Estimates, from a fitted model

# ML-estimated bandgap [eV]; ML-estimated Debye temperature [K]; ML-estimated bulk modulus [gigapascals]; ML-estimated linear thermal expansion coefficient [10⁻⁶/K]; ML-estimated formation enthalpy [eV/atom]
EuRbGeS4 = 1.74 198 27 19.0 -1.37
Al0.8Mn0.2N = 3.65 761 180 4.5 -1.39
Al0.21Ga0.79CuTe2 = 1.41 227 52 9.4 -0.38
Al0.1Ga0.9P = 2.28 443 90 5.1 -0.54
K2Os0.94Pt0.06Br6 = 1.69 124 15 34.9 -1.10
Pr2Si2S7 = 3.04 286 48 11.9 -1.60
Cd2BN2Cl = 2.70 266 75 10.0 -0.63
K2Ga3Cu0.6Ag0.4Se6 = 1.76 204 31 18.1 -0.93
Tb3.88Pr0.12TiSe4O4 = 0.27 279 80 12.6 -2.89
ZnFTe3 = 1.25 182 34 18.2 -0.72
Ge2Bi2Se3S2 = 0.80 199 44 14.6 -0.37
Cs0.25K1.75PdCl4 = 1.88 181 14 44.1 -1.65
Sr3SbP = 1.29 246 39 14.6 -1.19
K2SI6 = 1.56 118 14 39.4 -0.64
Cmc21 CaTa1.6Nb0.4Bi2O9 = 3.84 362 90 8.1 -2.54
Li3Sb0.9O0.1 = 1.52 378 30 27.3 -0.75
Ba0.85Ca0.15MoO3 = 0.85 478 170 9.5 -2.57
Fddd Ni3Rb2Te4 = 0.59 144 22 26.7 -0.54
Zn0.28Mg0.72F2 = 10.13 542 100 10.7 -3.55
Ca3In2As4 = 0.94 263 50 14.3 -0.92
CCa3O9Re2 = 1.73 405 120 11.5 -2.41
Mg0.3Mn0.7F = 4.65 448 90 12.5 -2.66
Mn2O11Ta4 = 2.73 407 170 6.3 -2.89
BiBeK = 0.54 219 28 21.1 -0.22